Output of a DFT surrogate for known or invented materials (not calculations)

formula & space group & case & functional & remark & result \\
\hline
tetragonal WSi2 (101) grown on orthorhombic Bi2TeO5 (100) & - & - & ML-r2SCAN+rVV10 & this method failed a lab check & work of interfacial separation 1.12 J m⁻² \\
As2Se2S & #12 & silicon substitutional on arsenic & ML-r2SCAN+rVV10 with HSE06 band edges & further charges may be stable & acceptor level (0/1−) above E_v 0.58 eV \\
SbO(PO4) & #19 & vacancy on the oxygen sublattice & ML-DD-RSH-CAM & further charges may be stable & acceptor level (0/1−) above E_v 6.09 eV \\
cubic La (111)/orthorhombic PdSe2 (001) interface & - & - & ML-r2SCAN+rVV10 with HSE06 band edges & this method failed a lab check & Schottky barrier height for electrons 0.29 eV \\